Surrogate-model predictions

## Nb₅Ge₃(110) (I4/mcm) deposited on RbGeI₃(110) (Pm3̄m)
surrogate r2SCAN+rVV10 results
remark: this method failed a lab check: work of separation
work of separation: 1.5 J/m²

## F-43m NiMnSb(100) on P43212 ZnP2(001)
surrogate r2SCAN+rVV10 results
remark: this method failed a lab check: work of separation
work of separation: 1.75 J/m²

## I4/mmm MoSi2(101) on Pm-3m TbZn(110)
surrogate r2SCAN+rVV10 results
work of separation: 3.06 J/m²

## YB₂(101̄1) (P6/mmm) deposited on MoP₂(010) (Cmc2₁)
surrogate r2SCAN+rVV10 results
work of separation: 2.52 J/m²